{"formula": "MgScPd2Al2", "sg": "P-3m1", "xc": "ML-r²SCAN", "interband contribution to ε2 at 1 eV": 21.1}
{"formula": "YTcSi", "sg": "P4/nmm", "xc": "ML-r²SCAN", "interband contribution to ε2 at 1 eV": 28.3}
{"formula": "GdYSiTeMo2", "sg": "P-6m2", "xc": "ML-r²SCAN", "interband contribution to ε2 at 1 eV": 21.1}
{"formula": "SrIrPt2Ga", "sg": "P4/mmm", "xc": "ML-r²SCAN", "interband contribution to ε2 at 1 eV": 28.7}
{"formula": "Zr4NaTe5", "sg": "C2/m", "xc": "ML-r²SCAN+rVV10", "interband contribution to ε2 at 1 eV": 15.9}
{"formula": "LaCuFe11", "sg": "C2/m", "xc": "ML-r²SCAN", "interband contribution to ε2 at 1 eV": 38.2}
{"formula": "FeCuAu6", "sg": "P2/c", "xc": "ML-r²SCAN", "interband contribution to ε2 at 1 eV": 47.1}
{"formula": "MgAl10Zn6Ga6Ni", "sg": "R3m", "xc": "ML-r²SCAN", "interband contribution to ε2 at 1 eV": 72}
{"formula": "YBe2", "sg": "P6/mmm", "xc": "ML-r²SCAN", "interband contribution to ε2 at 1 eV": 24.9}
{"formula": "Co9InGe2", "sg": "P4/mmm", "xc": "ML-r²SCAN", "interband contribution to ε2 at 1 eV": 34.3}
{"formula": "Cu5Ge", "sg": "C2/m", "xc": "ML-r²SCAN", "interband contribution to ε2 at 1 eV": 26.4}
{"formula": "YInGa2Al", "sg": "Cm", "xc": "ML-r²SCAN", "interband contribution to ε2 at 1 eV": 50.2}